# Approximate values from a learned model for possibly hypothetical materials (not simulated directly)

compound  symmetry  method  predicted band gap [eV]
IrAsP  P21/c  ML-r2SCAN meta-GGA  1.0